Machine-learning estimates, not calculations

Task: estimate the surrogate HSE06 result for the Nb_Ga-Be_i pair in monoclinic Ga2O3.
Answer: binding energy of the +3 complex -0.75 eV

Task: estimate the estimated HSE06 result for W at a Zr site next to a Cl_i interstitial in m-ZrO2.
Answer: binding energy (positive if they attract) (W_Zr(+2) + Cl_i(+2) → W_Zr–Cl_i(+4)) -0.57 eV

Q: What does estimated HSE06 give for a N atom occupying an O site beside a Cu atom occupying an Al site in theta-Al2O3?
A: The pair binding energy at total charge +1 is 1.84 eV.

Task: estimate the surrogate HSE06 result for a nearest-neighbor pair of a V_O vacancy and rhenium in place of one silicon atom in α-quartz SiO2.
Answer: binding energy (positive if they attract) (Re_Si(0) + v_O(0) → Re_Si–v_O(0)) 1.27 eV

Q: What does ML-predicted HSE06 give for the H_C substitutional defect and Cl at a site normally held by C side by side in 4H-SiC [P63mc]?
A: The binding energy of the complex formed via Cl_C(+1) + H_C(-1) → Cl_C–H_C(0) is 2.6 eV.

Q: What does surrogate HSE06 give for a complex of As substituting for N and a single N vacancy at nearest-neighbour separation in wurtzite AlN?
A: The association energy for As_N(+1) + v_N(+1) → As_N–v_N(+2) is 0.45 eV.

Q: What does ML-HSE06 give for Bi on Si's site next to interstitial Cl in silicon?
A: The binding energy for all-neutral constituents is 0.58 eV.

Q: What does ML-HSE06 give for Ga substituting for N and the Li_i defect on neighbouring sites in wurtzite GaN?
A: The binding energy associated with Ga_N(0) + Li_i(+1) → Ga_N–Li_i(+1) is 0.36 eV.

Task: estimate the surrogate HSE06 result for La at a site normally held by Hf paired with F occupying one O site at nearest-neighbour distance in HfO2 [Pca21].
Answer: pair binding energy for a Fermi level at the host's own trapped hole's level 0.01 eV

Q: What does surrogate HSE06 give for In on the Ge site next to Si at a Ge site in germanium?
A: The pair binding energy (In_Ge(-1) + Si_Ge(0) → In_Ge–Si_Ge(-1)) is 0 eV.

Q: What does surrogate HSE06 give for a single Be atom replacing In directly beside Mo at a site normally held by In in bixbyite In2O3 [Ia-3]?
A: The binding energy when E_F lies at the conduction band's bottom is 0.75 eV.

Q: What does ML-predicted HSE06 give for Al occupying one Ga site and a single S atom replacing As on neighbouring sites in zinc-blende GaAs [F-43m]?
A: The binding energy (positive if they attract) (Al_Ga(0) + S_As(+1) → Al_Ga–S_As(+1)) is 0.07 eV.